Properties predicted by machine learning for known or invented materials

Q: What does ML-r²SCAN+rVV10 give for tetragonal C₁₄H₁₁ClO₂ [P-4, tetragonal]?
A: The effective mass of electrons is 6.7 mₑ.